formula & symmetry & case & functional & result \\
\hline
($\bar{1}$11) triclinic ordered Hf$_{0.5}$Ti$_{0.5}$S$_{2}$ surface & P$\bar{1}$, #2 & from the bulk band edges & ML-HSE06 hybrid DFT & ionization potential 6.7 eV \\
amorphous Si38Ta34La28 oxynitride with 37% N & - & - & an ML model of a learned potential & density 5.9 g/cm³ \\